Machine-learning estimates, not calculations

- trigonal nickel ditelluride (0001)/orthorhombic hafnium monosilicide (001): surrogate r2SCAN+rVV10 interfacial work of separation 1.57 J/m^2
- titanium disilicide (010) [Cmcm]/B2 HoRh (100): surrogate r2SCAN+rVV10 interfacial work of separation 4.53 J/m^2